ML-r2SCAN gives GdNi2SnN [Cmcm] an absorption of a small sphere in water (400 to 700 nm) of 19 μm²/μm³.

ML-r2SCAN+U and HSE06 gives Li$_{2}$MgW$_{2}$O$_{8}$ [P$\bar{1}$, triclinic] an ionic permittivity of 8.

ML-r2SCAN predicts that Sc$_{5}$NbZr$_{4}$ [P4/mmm, tetragonal] has an elastic constant (C13) of 59 GPa.

ML-r2SCAN+U predicts that the (201) surface of Sr5MnO6 [C2/m] has a filled surface states above valence top of 0.21 eV.

ML-r2SCAN predicts that Ga(SeO4)F [C2/c] has a predicted least direct gap slope with log volume of -5.6 eV.

ML-r2SCAN gives Ca$_{10}$(O$_{2}$)(WO$_{4}$)$_{6}$ [P$\bar{3}$, trigonal] (for T = 300 K) an isochoric heat capacity of 2.5 MJ/(m³ K).

ML-r2SCAN+rVV10 with HSE06 band edges gives $\mathrm{Cl_{S}}$ in AgCd$_{2}$AlS$_{4}$ [I$\bar{4}$2m, tetragonal] (in the growth limit that most favours this defect) (remark: further charges may be stable) a formation energy with Fermi level at valence band top (charge 0) of 1.8 eV.

ML-HSE06 gives TlTeCl$_{3}$ [P1, triclinic] a net moment of 0.00 μB/atom.